La4As3 (space group I-43d) was studied in ML-r2SCAN+rVV10, where its Drude plasma energy ħΩ_p equals 2.20 eV.
Within ML-DFT (r2SCAN), Ga5Au2Ti4 (space group P2/m) is found to have a Drude plasma energy ħΩ_p of 2.41 eV.
Pd5Cd2Nb5 (space group C2/m) was studied in ML-DFT (r2SCAN), where its Drude plasma energy ħΩ_p equals 3.39 eV.
Within ML-DFT (r2SCAN), Pt6Ir3Ti2Ca4Li (space group P31m) is found to have a Drude plasma energy ħΩ_p of 3.26 eV.
Within ML-DFT (r2SCAN), ZnRh6Fe (space group P4/mmm) is found to have a Drude plasma energy ħΩ_p of 4.53 eV.
Within ML-DFT (r2SCAN), In3Ta2Sb6Te3Se4 (space group P31m) is found to have an intraband plasma energy at the r2SCAN level of 1.52 eV.
Within ML-DFT (r2SCAN), Hf2Ga (space group Cmmm) is found to have a Drude plasma energy ħΩ_p of 3.90 eV.
Within ML-DFT (r2SCAN), Zr3FeSi3 (space group Fmmm) is found to have a Drude plasma energy ħΩ_p of 1.95 eV.
Within ML-DFT (r2SCAN), Al8Mn4Er (space group I4/mmm) is found to have a Drude plasma energy ħΩ_p of 2.71 eV.
Ca4Ag2Au (space group C2/m) was studied in ML-DFT (r2SCAN), where its Drude plasma energy ħΩ_p equals 3.65 eV.
Au5WTiBa3 (space group P4/mmm) was studied in ML-DFT (r2SCAN), where its Drude plasma energy ħΩ_p equals 3.53 eV.
Within ML-DFT (r2SCAN), Ni4Ga2Al4ZrLi2 (space group Cm) is found to have a Drude plasma energy ħΩ_p of 4.17 eV.
Within ML-DFT (r2SCAN), Sn2In4V5Ta5 (space group I4/mcm) is found to have a Drude plasma energy ħΩ_p of 1.83 eV.
Within ML-DFT (r2SCAN), YHfB3Sb (space group P-31m) is found to have a Drude plasma energy ħΩ_p of 3.85 eV.
AuCoCuSe3 (space group Pm) was studied in ML-r2SCAN+rVV10, where its Drude plasma energy ħΩ_p equals 1.95 eV.
Ba2SbZnO6 (space group Fm-3m) was studied in ML-DFT (r2SCAN), where its Drude plasma energy ħΩ_p equals 2.03 eV.
Ag3Ga9Sc4Mg8 (space group P3m1) was studied in ML-r2SCAN, from the Fermi surface, where its mean plasma frequency equals 3.19 eV.
RhMo2Y2 (space group I4/mmm) was studied in ML-DFT (r2SCAN), where its Drude plasma energy ħΩ_p equals 4.06 eV.
IrCo4Nb (space group F-43m) was studied in ML-DFT (r2SCAN), where its Drude plasma energy ħΩ_p equals 3.08 eV.
GaNi9Y2 (space group C222) was studied in ML-DFT (r2SCAN), where its Drude plasma energy ħΩ_p equals 3.12 eV.
Within ML-DFT (r2SCAN), Au7SnNi15Ga7Zn (space group R-3m) is found to have a Drude plasma energy ħΩ_p of 4.83 eV.
Within ML-DFT (r2SCAN), Hf4GeSiN (space group Cmcm) is found to have a Drude plasma energy ħΩ_p of 2.98 eV.
Within ML-DFT (r2SCAN), Fe2Ga8Zn2Al6Hf (space group Immm) is found to have a Drude plasma energy ħΩ_p of 3.25 eV.
Within ML-r2SCAN+rVV10, BiBaSb2As4 (space group P4mm) is found to have a Drude plasma energy ħΩ_p of 4.45 eV.
MnLi3K6As6S2 (space group Ibam) was studied in ML-DFT (r2SCAN), where its Drude plasma energy ħΩ_p equals 1.16 eV.
Hg9Mn2CeCs6Sb5 (space group C2) was studied in ML-DFT (r2SCAN), where its Drude plasma energy ħΩ_p equals 1.11 eV.
Ge2As7P7Pt8 (space group P3m1) was studied in ML-DFT (r2SCAN), where its Drude plasma energy ħΩ_p equals 2.14 eV.
AlAu2Mg3 (space group Ibam) was studied in ML-DFT (r2SCAN), where its Drude plasma energy ħΩ_p equals 5.43 eV.
Cr4CoIrPt2 (space group Pmmn) was studied in ML-DFT (r2SCAN), where its Drude plasma energy ħΩ_p equals 2.95 eV.
CoFeMn3U9Sb19 (space group Cmm2) was studied in ML-DFT (r2SCAN), where its Drude plasma energy ħΩ_p equals 2.08 eV.
Ta6Ru7 (space group R-3m) was studied in ML-DFT (r2SCAN), where its Drude plasma energy ħΩ_p equals 2.62 eV.
Within ML-DFT (r2SCAN), Ag2Ni7CuInS20 (space group P-3) is found to have a Drude plasma energy ħΩ_p of 1.71 eV.